Calculated results with some random noise added

Q: What does approximate HSE06 give for Lu at a site normally held by Hf next to the W_Hf substitutional defect in baddeleyite-type HfO2 (remark: some electrons of W_Hf(-3) may be the host's own)?
A: The Fermi-level-dependent binding energy at the conduction band's bottom is -0.86 eV.